Machine-learning estimates for known or invented materials (not first-principles results):

Calculations on an oxygen dopant on a phosphorus site in Cs3Ca3In3P5 (C2/c) with ML-r²SCAN+rVV10 with HSE06 band edges (remark: further charges may be stable) yield a transition level ε(0/+) measured from the VBM of 0.7 eV.